{"formula": "IrRh4Ca", "sg": "P4/mmm, No. 123", "case": "(111) slab", "xc": "ML-r2SCAN meta-GGA", "vacuum work function [eV]": 4.1}
{"formula": "Co2Hf2H", "sg": "Cmce, No. 64", "case": "(010) slab", "xc": "ML-DFT (PBEsol)", "vacuum work function [eV]": 3.9}
{"formula": "Si2N", "sg": "P42/mnm, No. 136", "case": "(110) slab", "xc": "ML-DFT (PBEsol)", "vacuum work function [eV]": 4.6}
{"formula": "La6Fe", "sg": "C2/m, No. 12", "case": "(11-2) slab", "xc": "ML-r2SCAN meta-GGA", "vacuum work function [eV]": 2.9}
{"formula": "Ag", "sg": "Ia-3, No. 206", "case": "(111) slab", "xc": "ML-r2SCAN meta-GGA", "vacuum work function [eV]": 4.4}
{"formula": "NiNbAl2", "sg": "I4/mmm", "case": "(100) surface", "xc": "ML-r2SCAN meta-GGA", "vacuum work function [eV]": 4.5}
{"formula": "Pt2TiSc", "sg": "Pmma, No. 51", "case": "(011) slab", "xc": "ML-r2SCAN meta-GGA", "vacuum work function [eV]": 3.7}
{"formula": "Bi3InLa", "sg": "P21/m, No. 11", "case": "(21-1) slab", "xc": "ML-r2SCAN+rVV10", "vacuum work function [eV]": 4.0}
{"formula": "ZnPtSc2", "sg": "P4/mmm, No. 123", "case": "(103) slab", "xc": "ML-r2SCAN meta-GGA", "vacuum work function [eV]": 3.6}
{"formula": "RuCuBaO5", "sg": "P-1, No. 2", "case": "(001) slab", "xc": "ML-r2SCAN meta-GGA", "vacuum work function [eV]": 4.7}
{"formula": "InScMn2", "sg": "Fm-3m, No. 225", "case": "(211) slab", "xc": "ML-r2SCAN meta-GGA", "vacuum work function [eV]": 3.7}
{"formula": "Ir5NbSc2B2", "sg": "Pnma, No. 62", "case": "(120) slab", "xc": "ML-r2SCAN meta-GGA", "vacuum work function [eV]": 4.4}